# Properties predicted by machine learning for known or invented materials

Crystal	Space group	Theory	A_U
Al3 Pd1 Rh2 Sb3	P-62m	ML-DFT-r2SCAN	0.5